Task: estimate the ML-DFT-r2SCAN result for SnInO2F in P2/m (for T = 300 K).
Answer: lattice thermal conductivity (kL) 6.4 W m-1 K-1

Q: What does ML-DFT-r2SCAN give for CdAgPO4 in I-4 (for T = 300 K)?
A: The lattice thermal conductivity (kL) is 1.18 W m-1 K-1.

Q: What does ML-DFT-r2SCAN give for W6In3La2Na3O27 in Pmc21 (for T = 300 K)?
A: The lattice thermal conductivity (kL) is 1.82 W m-1 K-1.

Task: estimate the ML-DFT-r2SCAN result for CsKSiSnTe2As2 in P-1 (at 300 K).
Answer: lattice thermal conductivity (kL) 0.45 W m-1 K-1

Task: estimate the ML-DFT-r2SCAN result for Al2CO5 in Pnma (for T = 300 K).
Answer: lattice thermal conductivity (kL) 13.9 W m-1 K-1

Q: What does ML-DFT-r2SCAN give for KLi2Sb in Pmmn (at 300 K)?
A: The lattice thermal conductivity (kL) is 2.30 W m-1 K-1.

Q: What does ML-DFT-r2SCAN give for Fe2Na2SSe2 in I4/mmm (for T = 300 K)?
A: The lattice thermal conductivity (kL) is 1.90 W m-1 K-1.

Task: estimate the ML-r2SCAN+rVV10 result for Hf2In5Te6Se6 in Cm (at 300 K).
Answer: lattice thermal conductivity (kL) 1.31 W m-1 K-1

Q: What does ML-DFT-r2SCAN give for Rb6Ge3PbO11 in P-3 (for T = 300 K)?
A: The lattice thermal conductivity (kL) is 0.85 W m-1 K-1.

Q: What does ML-DFT-r2SCAN give for Al2Cu2Se3S in C2 (for T = 300 K)?
A: The lattice thermal conductivity (kL) is 5.8 W m-1 K-1.

Q: What does ML-r2SCAN+rVV10 give for ScSbS4 in P-1 (at 300 K)?
A: The lattice thermal conductivity (kL) is 3.29 W m-1 K-1.

Q: What does ML-r2SCAN+rVV10 give for Cu2MnTe2 in P-3m1 (at 300 K)?
A: The lattice thermal conductivity (kL) is 1.28 W m-1 K-1.